Properties predicted by machine learning (not first-principles results):

[ML-r2SCAN+rVV10 with HSE06 band edges] Pnma Sb2Se3(101) with a P63/mmc Ti(0001) overlayer (remark: this method failed a lab check): electron Schottky barrier = 0.62 eV
[ML-r2SCAN] HfSi/AlN(10-10) contact: specific interface energy γi = 2.28 J m⁻²
[ML-r2SCAN+rVV10] Fm-3m Co(110) on P63mc CdSe(0001)A (remark: this method failed a lab check): work of separation = 1.75 J m⁻²
[ML-r2SCAN] amorphous Sb59In41 oxide (remark: a learned potential made the glass): low-frequency dielectric constant = 15.2
[ML-r2SCAN] La3Ni on amorphous ZrO2 (remark: a learned potential made the glass): work per unit area to separate the interface without relaxation = 3.78 J m⁻²
[ML-r2SCAN] MgPt2P in Pnma: ΔEf = -0.73 eV/atom
[ML-r2SCAN] Hf9MoC4O28 in No. 160: ΔEf = -2.90 eV/atom
[ML-r2SCAN] Cu2ZrSn in No. 225: resistivity ρ at 300 K = 27.1 μΩ-cm